{"compound": "natrotantite (Na2Ta4O11)", "system": "W substituting for Ta", "method": "ML-HSE06", "remark": "further charges may be stable", "transition level above valence band (+1/0) [eV]": 3.89}
{"compound": "Ag2VO2(AsO4)", "space_group": "P-1", "system": "La substituting for Ag", "method": "ML-HSE06", "remark": "further charges may be stable", "transition level above valence band (+1/0) [eV]": 2.27}